Q: What does ML-r²SCAN give for GdCu6 (Pnma)?
A: The reflectance (dip in reflectance) is 50.7 %.

Q: What does ML-r²SCAN give for orthorhombic ScPtAg2 intermetallic (Pnma, orthorhombic)?
A: The resistivity times mean free path is 17.8 ×10⁻¹⁶ Ω m².

Task: estimate the ML-r2SCAN+rVV10 with HSE06 band edges result for a film of PdCoO2(01-12) on CuInS2(101) (remark: this method failed a lab check).
Answer: hole barrier 0.87 eV

Q: What does ML-r²SCAN give for YZr2Pt (Cmcm)?
A: The bulk over shear modulus is 2.64.